Neural-network predictions

With ML-r2SCAN, we obtain for calcium nickel germanide (CaNiGe) (space group C2/m) a stiffness coefficient c66 of 33.8 GPa.
With ML-r2SCAN+U, we obtain for Bi3VO8 (space group Cmc21) a stiffness coefficient c66 of 37.9 GPa.
Calculations on Hf2Zr3Ti4Si3 (space group Cmcm) with ML-r2SCAN yield a stiffness coefficient c66 of 80.4 GPa.
With ML-r2SCAN, we obtain for BaO8PdSe2 (space group C2/m) a stiffness coefficient c66 of 13.8 GPa.
With ML-r2SCAN, we obtain for La3P2Ru6Sb3Te (space group I-42m) a stiffness coefficient c66 of 77.8 GPa.
Calculations on strontium tin telluride (Sr2SnTe3) (space group Immm) with ML-r2SCAN+rVV10 and PBEsol+U yield a stiffness coefficient c66 of 15.1 GPa.
Calculations on hafnium selenide (HfSe4) (space group P4/mcc) with ML-r2SCAN+rVV10 yield a stiffness coefficient c66 of 48.5 GPa.
Calculations on the Ba-Ti-Al compound Ba6Ti2Al (space group Fmmm) with ML-r2SCAN+rVV10 yield a stiffness coefficient c66 of 9.5 GPa.
With ML-r2SCAN, we obtain for Zr3Pd4Si4 (space group Immm) a stiffness coefficient c66 of 110.4 GPa.
Calculations on U2Ga (space group I4/mmm) with ML-r2SCAN yield a stiffness coefficient c66 of 58.4 GPa.
Calculations on the Ti-Pd compound Ti5Pd3 (space group Cmmm) with ML-r2SCAN yield a stiffness coefficient c66 of 72.0 GPa.
With ML-r2SCAN, we obtain for AlCdF13Sc2Sr (space group C2/m) a stiffness coefficient c66 of 29.2 GPa.
Calculations on the La-Pt-Sn compound La3Pt8Sn3 (space group I-4m2) with ML-r2SCAN yield a stiffness coefficient c66 of 41.0 GPa.
With ML-r2SCAN, we obtain for yttrium titanium gallium germanide (Y2Ti4GaGe3) (space group P-4m2) a stiffness coefficient c66 of 87.5 GPa.
Calculations on the Ta-Pd-Pt compound TaPd5Pt2 (space group I4/mmm) with ML-r2SCAN yield a stiffness coefficient c66 of 105.2 GPa.
With ML-r2SCAN, we obtain for tantalum vanadium telluride (Ta2VTe4) (space group C2/m) a stiffness coefficient c66 of 42.5 GPa.
Calculations on the La-Y-Ta compound LaYTa2 (space group Pmc21) with ML-r2SCAN yield a stiffness coefficient c66 of 28.6 GPa.
Calculations on Zr2Ni9In (space group P4/mmm) with ML-r2SCAN yield a stiffness coefficient c66 of 112.1 GPa.
Calculations on AsBiPb3 (space group P42/mnm) with ML-r2SCAN+rVV10 yield a stiffness coefficient c66 of 21.4 GPa.
Calculations on GaPt5Mn4 (space group P4/mmm) with ML-r2SCAN yield a stiffness coefficient c66 of 67.6 GPa.
With ML-r2SCAN, we obtain for In4Ir3Rh9Si6 (space group I4/mmm) a stiffness coefficient c66 of 95.5 GPa.
With ML-r2SCAN, we obtain for the Sr-Ir compound Sr3Ir (space group Pnma) a stiffness coefficient c66 of 16.6 GPa.
With ML-r2SCAN, we obtain for C20H15NO3 (space group P-1) a stiffness coefficient c66 of 6.7 GPa.
With ML-r2SCAN, we obtain for C2Cu3O2Zn (space group Immm) a stiffness coefficient c66 of 29.2 GPa.
With ML-r2SCAN, we obtain for La2Re3B6 (space group C2/c) a stiffness coefficient c66 of 117.1 GPa.
With ML-r2SCAN, we obtain for Ge2S4Te (space group I4/m) a stiffness coefficient c66 of 10.2 GPa.
Calculations on the Mo-Ni-Pd compound Mo2Ni8Pd (space group C2/m) with ML-r2SCAN yield a stiffness coefficient c66 of 126.6 GPa.
With ML-r2SCAN, we obtain for OPt4W (space group Pmmm) a stiffness coefficient c66 of 134.3 GPa.
Calculations on CaY2Te4 (space group Pmm2) with ML-r2SCAN+rVV10 yield a stiffness coefficient c66 of 28.4 GPa.
Calculations on the Y-Pd-Au compound Y6PdAu5 (space group Cmmm) with ML-r2SCAN yield a stiffness coefficient c66 of 32.8 GPa.
With ML-r2SCAN+rVV10, we obtain for niobium telluride (NbTe3) (space group P21/m) a stiffness coefficient c66 of 23.5 GPa.
With ML-r2SCAN, we obtain for Ba3Ga4Rh10Si6Sr2 (space group P2) a stiffness coefficient c66 of 57.4 GPa.